Crystal  Symmetry  Case  Theory  Enthalpy of solution from the pure element [eV]
Pt  Fm-3m  dilute Ge solute  ML-DFT (r2SCAN)  -0.72